Estimates for ideal, clean interfaces

Within ML-estimated r²SCAN+rVV10, LiPd(0001) on an α-W(110) substrate is found to have a work of separation of 3.99 J/m².
Fm-3m GdSb(100) on P63/mmc Ru2B3(10-12) was studied in ML-estimated r²SCAN+rVV10, where its work of separation equals 2.79 J/m².
Within ML-estimated r²SCAN+rVV10, K3P(10-10) on a trigonal SiO2(10-10) substrate is found to have a work of separation of 1.72 J/m².
Within ML-estimated r²SCAN+rVV10, PtAl(110) on a TaGe2(10-10) substrate is found to have a work of separation of 3.45 J/m².
Im-3m V(100) on P6/mmm NbB2(10-11) was studied in ML-estimated r²SCAN+rVV10, where its work of separation equals 4.42 J/m².
YH2(110) on an InF3(0001) substrate was studied in ML-estimated r²SCAN+rVV10 (remark: this method failed a lab check: work of separation), where its work of separation equals 2.19 J/m².
FeNi3(111) on a Sr4As2O(101) substrate was studied in ML-estimated r²SCAN+rVV10 (remark: this method failed a lab check: work of separation), where its work of separation equals 1.56 J/m².
Within ML-estimated r²SCAN+rVV10, Lu(0001) on a Pt2Si(101) substrate is found to have a work of separation of 3.93 J/m².
Within ML-estimated r²SCAN+rVV10, P4/mmm MnPd(110) on F-43m GaAs(111)B (remark: this method failed a lab check: work of separation) is found to have a work of separation of 2.08 J/m².
RbN3(101) on a ZnCl2(110) substrate was studied in ML-estimated r²SCAN+rVV10, where its work of separation equals 0.7 J/m².
Within ML-estimated r²SCAN+rVV10, BaCu2S2(100) on an AgGaS2(110) substrate is found to have a work of separation of 1.09 J/m².
Within ML-estimated r²SCAN+rVV10, AuZn(111) on a VB2(10-11) substrate is found to have a work of separation of 2.17 J/m².